Compound; Space group; Theory; Constant-volume specific heat (Cv, 298 K) [kJ/(kg K)]
CdAl4As4S; Imm2; ML-r2SCAN+rVV10; 0.402